Approximate values from a learned model.

## Gd2RuO6 in C2/c
ML-r²SCAN, with HSE06's ε∞ results
static permittivity: 18.3

## Na2SeO3 in No. 147
ML-HSE06 results
static permittivity: 6.6

## Hf2GaKO6 in No. 15
ML-r2SCAN results
static permittivity: 9.7

## Na2AlSnV3O12 in No. 9
ML-PBE0 results
static permittivity: 9.7

## BaDyCuTe3 in Cmcm
ML-r²SCAN and r²SCAN+rVV10 results
static permittivity: 15.6

## InP2S6 in Fdd2
ML-r2SCAN results
static permittivity: 7.8

## In3ZnAsSe4 in No. 160
ML-r²SCAN+rVV10 results
static permittivity: 10.5

## K4GaAl2Si3O12Br in Cc
ML-r²SCAN and HSE06 results
static permittivity: 5.83

## Ce4Y2Fe3PtRh2O18 in P1
ML-r2SCAN results
static permittivity: 27.1

## Tl4SiTe4 in I-4
ML-HSEsol results
static permittivity: 31.7

## InSrN3 in No. 12
ML-r²SCAN and HSE06 results
static permittivity: 13.1

## NbNi3O6 in No. 148
ML-r²SCAN+U results
static permittivity: 23.2

## BOF in R3m
ML-r²SCAN and r²SCAN+rVV10 results
static permittivity: 3.62

## SrGa2O(BO3)2 in R-3c
ML-r²SCAN and r²SCAN+rVV10 results
static permittivity: 6.6

## Mg2Lu2Li6Rb3Cl19 in No. 1
ML-r2SCAN results
static permittivity: 7.6

## TaAgLi2Se2S2 in No. 35
ML-HSE06 results
static permittivity: 4.45

## Pb5TeO8 in No. 14
ML-r²SCANh results
static permittivity: 24.9

## CoCl in F-43m
ML-r2SCAN results
static permittivity: 6.33

## Zn2V2O7 in P21/c
ML-r2SCAN results
static permittivity: 11.6

## Y13Sc3O24 in No. 4
ML-r2SCAN results
static permittivity: 14.1

## Ba7Bi8PdO20 in I4/mcm
ML-r2SCAN results
static permittivity: 47.2

## Hf3SiSe8 in No. 121
ML-r2SCAN results
static permittivity: 17.8

## VFeSi2O6 in No. 33
ML-r²SCAN+U and HSE06 results
static permittivity: 7.5

## WHgO3F2 in No. 11
ML-r2SCAN results
static permittivity: 14.9

## Ti2Be2Si3N8 in P-3c1
ML-r2SCAN results
static permittivity: 19.1

## BiGa2P in No. 122
ML-r2SCAN results
static permittivity: 18.8

## IrSeSn in P21/c
ML-r2SCAN results
static permittivity: 27.1

## Gd3Be4Sb3Pb2O18 in No. 13
ML-r²SCAN and HSE06 results
static permittivity: 22.1

## LuOBr in Aea2
ML-r²SCAN+rVV10 and HSE06 results
static permittivity: 9.9

## AcLi2RbSb2 in No. 164
ML-r²SCAN and r²SCAN+rVV10 results
static permittivity: 15.9

## Pb2ZnO2Cl2 in C2/m
ML-r²SCAN and r²SCAN+rVV10 results
static permittivity: 20.2

## BeMgTe2 in No. 162
ML-r²SCANh results
static permittivity: 14.4